| Compound | Space group | System | Method | Formation energy E_f [eV] |
|---|---|---|---|---|
| W3TeO12 | P1 | neutral tellurium-site vacancy, Te-rich chemical potentials | ML-r2SCAN+rVV10 | 9.01 |
| CoCs2GeO4 | Cmc21 | neutral oxygen-site vacancy, O-rich chemical potentials | ML-r2SCAN+U | 3.80 |
| AlLa3Te2 | Immm | neutral tellurium-site vacancy, Te-rich chemical potentials | ML-r2SCAN+rVV10 | 4.55 |
| LiMn2(PO4)2·2H2O | P1 | neutral oxygen-site vacancy, O-rich chemical potentials | ML-r2SCAN+U | 3.04 |